Estimates, from a fitted model

For each compound: ML-estimated thermal conductivity [W m⁻¹ K⁻¹]; ML-estimated modulus of compression [GPa]; ML-estimated volume per atom [Å³]; ML-estimated melting point [kelvins]; ML-estimated highest phonon frequency [wavenumbers]
NaYZr2Be3O9 = 2.64, 140, 11.01, 2000, 950
Gd2.93Pb0.07Fe5O12 = 4.23, 160, 12.12, 1900, 730
MnAlSbSe4 = 0.96, 30, 26.1, 1100, 350
Al0.75B0.25N = 17.7, 230, 9.47, 2100, 970
BaGaAsO4 = 1.82, 52, 17.11, 1400, 870
SrGa4S7 = 1.05, 44, 22.3, 1300, 420
Zr0.15Nb0.85Sn2 = 6.8, 100, 21.8, 1500, 240
K0.8Cs0.2GdW2O8 = 2.83, 100, 13.70, 1500, 920